Estimated by a model fitted to DFT

ML-predicted hybrid DFT (HSE06) run on zinc blende silicon carbide, Cd–Bi defect pair (CdC–BiSi) finished: binding energy (Bi_Si[1+] + Cd_C[2−] -> (Bi_Si–Cd_C)[1−], energy cost of separating the pair) = 1.28 eV
ML-predicted hybrid DFT (HSE06) run on disilicon dinitride oxide (Si2N2O) (Cmc2_1, #36), K–Al defect pair (K_i–Al_Si) (remark: shallow levels aren't counted) finished: transition level ε(0/2−) measured from the VBM = 5.98 eV
surrogate hybrid DFT (HSE06) run on baddeleyite (zirconia), La–B defect pair (LaZr–BZr) (remark: shallow levels aren't counted) finished: transition level ε(1+/0) measured from the VBM = 0.61 eV
surrogate hybrid DFT (HSE06) run on rutile titanium dioxide, Te–C defect pair (TeO–CTi) finished: binding energy (neutral pair from neutral constituents, energy cost of separating the pair) = 1.47 eV
ML-predicted hybrid DFT (HSE06) run on 2H-molybdenum disulfide, P–In defect pair (PS–InMo) (remark: shallow levels aren't counted) finished: transition level ε(0/1−) measured from the VBM = 0.21 eV
surrogate hybrid DFT (HSE06) run on alpha-alumina (R-3c, #167), Sn–Li defect pair (SnAl–LiAl) (remark: shallow levels aren't counted) finished: transition level ε(2+/1+) measured down from the CBM = 7.74 eV
surrogate hybrid DFT (HSE06) run on monoclinic HfO2 (P21/c), Si on Hf's site next to interstitial Na (remark: shallow levels aren't counted) finished: transition level ε(1+/0) measured from the VBM = 4.51 eV
ML-estimated DFT (r2SCAN) run on zinc blende boron arsenide, diffusion of the Ca_B-V_B complex, q=+2 finished: migration barrier = 3.6 eV
ML-estimated hybrid DFT (HSE06) run on c-indium oxide, C–C defect pair (CIn–CIn) finished: binding energy (C_In[1+] + C_In[1+] -> (C_In–C_In)[2+], energy cost of separating the pair) = 1.12 eV
ML-predicted hybrid DFT (HSE06) run on diamond cubic Si (Fd-3m), interstitial Cl next to interstitial H finished: binding energy (Cl_i[1+] + H_i[1−] -> (Cl_i–H_i)[0], energy cost of separating the pair) = 1.72 eV
estimated hybrid DFT (HSE06) run on beta-silicon nitride, Sc–Be defect pair (ScSi–BeSi) finished: binding energy (Be_Si[0] + Sc_Si[1+] -> (Be_Si–Sc_Si)[1+], energy cost of separating the pair) = 1.51 eV
ML-hybrid DFT (HSE06) run on wurtzite gallium nitride (P6_3mc, #186), Cl–Sc defect pair (Cl_i–Sc_Ga) finished: binding energy (neutral pair from neutral constituents, energy cost of separating the pair) = 0.56 eV
ML-hybrid DFT (HSE06) run on rutile tin dioxide, Y–As defect pair (YSn–AsSn) (remark: shallow levels aren't counted) finished: transition level ε(2+/1+) measured from the VBM = 0.01 eV
estimated hybrid DFT (HSE06) run on cuprite (cuprous oxide), N–P defect pair (N_i–P_O) (remark: shallow levels aren't counted) finished: transition level ε(2+/1+) measured from the VBM = 0.36 eV
ML-estimated hybrid DFT (HSE06) run on diamond (carbon), N–Bi defect pair (NC–BiC) (remark: shallow levels aren't counted) finished: transition level ε(2+/1+) measured from the VBM = 1.7 eV
ML-hybrid DFT (HSE06) run on bixbyite scandium oxide, Ti–Mo defect pair (TiSc–MoSc) finished: binding energy (Mo_Sc[2+] + Ti_Sc[1+] -> (Mo_Sc–Ti_Sc)[3+], energy cost of separating the pair) = -0.33 eV